GaAs(110) with an YAg overlayer | ML-r2SCAN | γ_int -1.34 J/m2
amorphous In78Si14S8 oxide | ML-r²SCAN+rVV10 (remark: a learned potential made the glass) | formation energy E_f -2.02 eV atom⁻¹
In0.875Ga0.125As0.25P0.75/Cd0.4375Mg0.5625S0.4375Se0.5625 interface, strained to InP (001) | ML-HSE06+SOC (remark: this method failed a lab check) | valence band discontinuity ΔE_v (positive if higher in In0.875Ga0.125As0.25P0.75) 1.19 eV
amorphous La0.5Be0.5O1.5Er0.17 on GaN | ML-r²SCAN with hybrid band edges (remark: a learned potential made the glass; this method failed a lab check; 4f levels left out) | CBO (La0.5Be0.5O1.5Er0.17 relative to GaN) 1.88 eV